Formula; Space group; System; Theory; E_vac − E_F [eV]
tetragonal Hf2NSi2(201) surface; P4/mbm; -; ML-DFT-r2SCAN; 3.97
Y2RuAl; P-1; (100) surface; ML-DFT-r2SCAN; 2.99